Machine-learning estimates, not calculations

The Sn_Ga–Cr_i complex in zinc-blende GaAs [F-43m, No. 216] was studied in surrogate HSE06, where its binding energy of the complex for (Sn_Ga-Cr_i)^{+2} formed from Sn_Ga^{+1} + Cr_i^{+1} (positive = bound) equals -0.3 eV.
Within estimated HSE06, Mg on W's site next to Si on Se's site in 2H-WSe2 [P63/mmc] is found to have a binding energy of the complex for (Mg_W-Si_Se)^{0} formed from Mg_W^{0} + Si_Se^{0} (positive = bound) of 1.38 eV.
The W_Al–V_La complex in rhombohedral perovskite AlLaO3 was studied in estimated HSE06, where its binding energy of the complex for neutral defects (positive = bound) equals 10.7 eV.
Ag on Si's site next to Te on C's site in 3C-SiC [F-43m] was studied in surrogate HSE06, where its binding energy of the complex for (Ag_Si-Te_C)^{0} formed from Ag_Si^{-2} + Te_C^{+2} (positive = bound) equals 2.54 eV.
The Ca_Ga–Te_N complex in alpha-GaN was studied in ML-HSE06, where its binding energy of the complex for neutral defects (positive = bound) equals 3.29 eV.
Sb on Ge's site next to interstitial Ni in rutile GeO2 [P42/mnm] was studied in ML-estimated HSE06, where its binding energy of the complex for (Sb_Ge-Ni_i)^{+1} formed from Sb_Ge^{+1} + Ni_i^{0} (positive = bound) equals 0.18 eV.
The Li_Si–S_O complex in low quartz (SiO2) was studied in ML-estimated HSE06, where its binding energy of the complex for neutral defects (positive = bound) equals 4.91 eV.
Within ML-predicted HSE06, I on O's site next to N on O's site in monoclinic HfO2 [P21/c] is found to have a binding energy of the complex for neutral defects (positive = bound) of 4.17 eV.
Within ML-estimated HSE06, W on Ca's site next to interstitial Cl in CaF2 [Fm-3m] is found to have a binding energy of the complex for (W_Ca-Cl_i)^{0} formed from W_Ca^{+1} + Cl_i^{-1} (positive = bound) of 1.31 eV.
The As_Ge–Be_Ge complex in Ge-I was studied in ML-predicted HSE06, where its binding energy of the complex for E_F at the VBM (positive = bound) equals 0.74 eV.
Within ML-estimated HSE06, the Pd_Si–Sn_Si complex in Si-I is found to have a binding energy of the complex for neutral defects (positive = bound) of 0.24 eV.
The Ga_O–Ta_Sn complex in tetragonal rutile SnO2 was studied in estimated HSE06, where its binding energy of the complex for (Ga_O-Ta_Sn)^{+1} formed from Ga_O^{0} + Ta_Sn^{+1} (positive = bound) equals 0.43 eV.
The Ag_Zr–Nb_Zr complex in monoclinic ZrO2 [P21/c, No. 14] was studied in ML-predicted HSE06, where its binding energy of the complex for neutral defects (positive = bound) equals 3.26 eV.
Si on Zr's site next to interstitial F in HfZrO4 [Pc] (an ordered alloy) was studied in ML-predicted HSE06, where its binding energy of the complex for (Si_Zr-F_i)^{+1} formed from Si_Zr^{+1} + F_i^{0} (positive = bound) equals 0.64 eV.
The Mg_Al–Ni_i complex in w-AlN was studied in ML-predicted HSE06, where its binding energy of the complex for (Mg_Al-Ni_i)^{+1} formed from Mg_Al^{-1} + Ni_i^{+2} (positive = bound) equals 1.53 eV.
Within estimated HSE06, the Ca_Ga–W_In complex in ZnGaInO4 [P2/m, No. 10] (chemically ordered alloy) is found to have a binding energy of the complex for neutral defects (positive = bound) of 2.87 eV.
Within estimated HSE06, the P_Al–Si_Al complex in θ-Al2O3 [C2/m, No. 12] is found to have a binding energy of the complex for (P_Al-Si_Al)^{+1} formed from P_Al^{0} + Si_Al^{+1} (positive = bound) of 0.32 eV.
The V_Te–F_i complex in zinc-blende CdTe was studied in ML-estimated HSE06, where its binding energy of the complex for E_F at the VBM (positive = bound) equals 0.71 eV.
Within ML-predicted HSE06, the Ag_In–Ga_P complex in cubic InP [F-43m, No. 216] is found to have a binding energy of the complex for (Ag_In-Ga_P)^{-1} formed from Ag_In^{-1} + Ga_P^{0} (positive = bound) of 1.18 eV.
Within estimated HSE06, Cu on Zn's site next to Hf on Zn's site in ZnTe [F-43m] is found to have a binding energy of the complex for E_F at the CBM (positive = bound) of 0.12 eV.
Within ML-estimated HSE06, the Cu_i–Li_i complex in zinc-blende GaP is found to have a binding energy of the complex for E_F at the CBM (positive = bound) of 0.8 eV.
Within surrogate HSE06, the Sc_C–Ni_i complex in diamond (C) is found to have a binding energy of the complex for E_F at the VBM (positive = bound) of 1.91 eV.
Within estimated HSE06, the C_O–Ge_Ti complex in anatase TiO2 [I41/amd, No. 141] is found to have a binding energy of the complex for (C_O-Ge_Ti)^{+4} formed from C_O^{+4} + Ge_Ti^{0} (positive = bound) of 0.76 eV.
The Be_Mo–Nb_Mo complex in 2H-MoS2 [P63/mmc, No. 194] was studied in ML-predicted HSE06, where its binding energy of the complex for E_F at the VBM (positive = bound) equals 0.37 eV.